Surrogate-model predictions for materials that may not exist (not first-principles results).

[ML-DFT (r2SCAN)] LaMgGaSn in Pmmm: interband part of Im ε(ω) at a photon energy of 1 eV = 34
[ML-DFT (r2SCAN)] Ce₅Ga₄ in C2/m, No. 12: interband part of Im ε(ω) at a photon energy of 1 eV = 40
[ML-DFT (r2SCAN)] Sr₂Pt₂GaV in Ibam, No. 72: interband part of Im ε(ω) at a photon energy of 1 eV = 20
[ML-DFT (r2SCAN)] IrZn in Pmm2, No. 25: interband part of Im ε(ω) at a photon energy of 1 eV = 24
[ML-DFT (r2SCAN)] La₃IrAl₃Si₂ in P6̄2m, No. 189: interband part of Im ε(ω) at a photon energy of 1 eV = 14
[ML-r²SCAN+rVV10] K₃Ca₂Sb₄PdAu₂ in P3m1, No. 156: interband part of Im ε(ω) at a photon energy of 1 eV = 5.6
[ML-DFT (r2SCAN)] Rh₂PtZn₆ in P6/mmm, No. 191: interband part of Im ε(ω) at a photon energy of 1 eV = 27
[ML-DFT (r2SCAN)] CrCo₅Pt₆ in Immm, No. 71: interband part of Im ε(ω) at a photon energy of 1 eV = 44
[ML-DFT (r2SCAN)] ScIn2SnIr3Rh5 in Pmmn: interband part of Im ε(ω) at a photon energy of 1 eV = 45
[ML-DFT (r2SCAN)] Sc₆NSe₂ in P6̄2m, No. 189: interband part of Im ε(ω) at a photon energy of 1 eV = 26
[ML-DFT (r2SCAN)] Pt3Sb in C2/m: interband part of Im ε(ω) at a photon energy of 1 eV = 35
[ML-DFT (r2SCAN)] YPd₄Mg₂Al in R3̄m, No. 166: interband part of Im ε(ω) at a photon energy of 1 eV = 27
[ML-DFT (r2SCAN)] Y₂RhPt in P2₁/m, No. 11: interband part of Im ε(ω) at a photon energy of 1 eV = 26
[ML-DFT (r2SCAN)] Co₅Ir₂Rh in I4/mmm, No. 139: interband part of Im ε(ω) at a photon energy of 1 eV = 49
[ML-DFT (r2SCAN)] LiNi₁₅GeMo₆Pt₉ in C2/m, No. 12: interband part of Im ε(ω) at a photon energy of 1 eV = 60
[ML-DFT (r2SCAN)] GaNbMoP in F-43m: interband part of Im ε(ω) at a photon energy of 1 eV = 29
[ML-DFT (r2SCAN)] MoGaAl₄ in P6₃22, No. 182: interband part of Im ε(ω) at a photon energy of 1 eV = 20
[ML-DFT (r2SCAN)] Ge6Mg5Al in Immm: interband part of Im ε(ω) at a photon energy of 1 eV = 26
[ML-DFT (r2SCAN)] MnCu₄Ag₁₆W in I4/m, No. 87: interband part of Im ε(ω) at a photon energy of 1 eV = 52
[ML-DFT (r2SCAN)] Sr₂InCu₄Sn₃ in Pmm2, No. 25: interband part of Im ε(ω) at a photon energy of 1 eV = 22
[ML-DFT (r2SCAN)] Ti₁₄CuPd₇Au₂ in R3m, No. 160: interband part of Im ε(ω) at a photon energy of 1 eV = 44
[ML-DFT (r2SCAN)] Ca₄Ag₃Al in Pmm2, No. 25: interband part of Im ε(ω) at a photon energy of 1 eV = 28
[ML-DFT (r2SCAN)] TiMo7N12 in Cm: interband part of Im ε(ω) at a photon energy of 1 eV = 13
[ML-DFT (r2SCAN)] Hf₂Rh₅Co in Pbam, No. 55: interband part of Im ε(ω) at a photon energy of 1 eV = 49